However they are worded, all statements below give machine-learned estimates of the named method's results, not calculations or measurements. Some random noise has been added.

For reference, the ML-estimated r2SCAN solute segregation energy (energy with the dopant at its preferred interface site less that with it in the semiconductor) for an interface between ScRh3 and Si (110) containing a substitutional Sn atom (remark: an idealized interface) is -0.8 eV.
The binding energy (positive if they attract) (between neutral defects) obtained with ML-estimated HSE06 for the (Mn(Hf)–Na(Si)) defect complex in zircon-type HfSiO4 is 2.4 eV.
According to ML-estimated HSE06, the trap binding energy (last interstitial only, all species neutral, positive if trapped) for an interstitial Ti atom bound to the C2V cluster in diamond cubic Si (Fd-3m, cubic) equals about 4.13 eV.
The ML-estimated HSE06 prediction for the binding energy (neutral pair from neutral constituents, energy cost of separating the pair) of Ba on Ge's site next to interstitial Mn in zinc-blende SiGe (F-43m, an ordered alloy) is about 2.4 eV.
ML-estimated r2SCAN+rVV10 predicts the interfacial work of separation for the Cu (001)-on-ZrO2 (-111) (baddeleyite structure) interface carrying 4.5 atoms of H per square nanometre (remark: this method failed a lab check: a work of adhesion's change between two substrates) to be 1.2 J m⁻².
In ML-estimated r2SCAN, the segregation energy (final minus initial energy as the dopant leaves the semiconductor interior for the best interface site) associated with the Sn_Si substitutional defect where Mo (bcc) meets SiGe (110) (remark: an idealized interface) is -0.32 eV.
We consider the vacancy-Cd pair (Va_Se–Cd_Zn) in zinc(II) selenide, for which the ML-estimated HSE06 association energy (positive = bound) for neutral pair from neutral constituents is 1.2 eV.
[ML-estimated HSE06] The complex binding energy (neutral pair from neutral constituents, positive = bound) for As on N's site next to interstitial S in h-BN (P63/mmc) is about 2.4 eV.
Property: relaxed work of separation (cost per unit area of detaching the film, with the impurity on the more favourable face); system: Ir (001) deposited over O at an areal density of 13.3 nm^-2 on Pd2Si (10-11) (Fe2P structure) (remark: this method has passed no lab check, and failed one on pairs that react); ML-estimated r2SCAN+rVV10 value: 2.4 J m⁻².
Here the attachment energy (one extra neutral interstitial joining a neutral cluster, positive if bound) for the defect in Si (silicon) made by adding an interstitial Pd atom to a vacancy decorated with four Se on adjacent substitutional sites is given by ML-estimated HSE06 as about 0.9 eV.
The predicted pair binding energy (energy released on pairing) for neutral pair from neutral constituents for F on O's site next to Zn on Hf's site in HfZrO4 (Pc, an ordered alloy), using ML-estimated HSE06, is about 5.13 eV.
Result for Mg (0001) on HfO2 (-111) (baddeleyite structure) with B at a dose of 1.3e15 cm^-2 where the two meet (remark: this method failed a lab check: a work of adhesion's change between two substrates), ML-estimated r2SCAN+rVV10 level, relaxed work of separation (impurity left on the energetically preferred surface): 0.9 J m⁻².
The relaxed work of separation (impurity left on the energetically preferred surface) obtained with ML-estimated r2SCAN for Ni (111) on Hf-terminated SrHfO3 (010) (orthorhombic perovskite structure) with 4.0 atoms/nm² of N between them (remark: not checked against measurements) is about 0.93 J m⁻².
Within the ML-estimated HSE06 approximation, the complex binding energy for neutral pair from neutral constituents (isolated defects minus complex) for Sb on Si's site next to interstitial Cl in diamond cubic Si (Fd-3m) takes the value 0.78 eV.
In the case of the complex formed by the N interstitial and O at a substitutional site in diamond cubic Si (#227), the complex binding energy (neutral defects, energy released on pairing) from ML-estimated HSE06 is about 2.3 eV.
Note that the ML-estimated HSE06 E_bind (neutral defects, positive if bound) for the Al_Cd-W_Cd complex in cubic cadmium(II) telluride is about -0.1 eV.
What does ML-estimated r2SCAN give for the work of separation (relaxed separated slabs minus the joined interface, per unit area, with the impurity on its preferred side) of the interface between Ru (0001) and Zr-terminated CaZrO3 (010) (orthorhombic perovskite structure) containing 11.4 Cl atoms per square nanometre (remark: not checked against measurements)? 0.3 J m⁻².
The entry for a pair made of a Mn-on-Si substitution and a Fe interstitial defect in zincblende SiGe (compositionally ordered alloy) records the ML-estimated HSE06 association energy (positive means attraction) for neutral defects as 2.12 eV.
